# Predictions of a model fitted to DFT for possibly hypothetical materials (not calculations)

ML-HSE06 run on monoclinic AgSr₃SbO₆ (No. 4) finished: predicted band gap E_g = 3.23 eV
ML-r2SCAN+rVV10 with HSE06 band edges run on Au(001) on CaWO4(112) (scheelite structure) finished: Schottky barrier to the conduction band = 1.97 eV